Rough figures, taken from calculations and perturbed at random.

Turning to C migration by the interstitial mechanism in Cu (Fm-3m, fcc), the approximate r2SCAN migration barrier in all three dimensions amounts to 1.4 eV.
Next is migration of the Mg_Ta–V_Ta pair in WC-type TaN, where approximate r2SCAN puts the (0 0 1) in-plane migration barrier at 3.6 eV.
With the approximate r2SCAN functional, the migration barrier in all three dimensions for migration of the Te_Si–V_Si pair in Si (charge state 0, unpaired electrons: 2) (remark: If the spin changes on the way, to 0 unpaired electrons, the barrier in r2SCAN could be as low as 1.95 eV; If the spin changes on the way, to 0 unpaired electrons, the barrier in HSE06 could be as low as 1.97 eV) works out to 2.29 eV.
If approximate HSE06 is used for Fe interstitial migration in bixbyite Y₂O₃ (charge state 0, unpaired electrons: 2), the resulting migration barrier in all three dimensions is about 0.84 eV.
Turning to Ca interstitial migration in zinc blende ZnS (charge state +2), the approximate HSE06 migration barrier in all three dimensions amounts to 0.88 eV.
For the migration barrier in all three dimensions for Cl interstitial migration in wurtzite BeO (charge state -1), the approximate r2SCAN value is 1.28 eV.
For reference, the approximate HSE06 migration barrier in all three dimensions for F interstitial migration in cuprite Cu₂O (charge state -1) (remark: The lowest form's or the saddle's largest moves, in the smaller cell and then in HSE06, add up to over 0.8 Å, so HSE06's value is less sure) is about 0.2 eV.
Going by approximate r2SCAN, the migration barrier in all three dimensions for Si interstitial migration in GaAs (charge state +2) should be 0.97 eV.
Going by approximate HSE06, the migration barrier in all three dimensions for migration of the S_N–V_N pair in zinc blende BN (charge state +2) should be 7.68 eV.
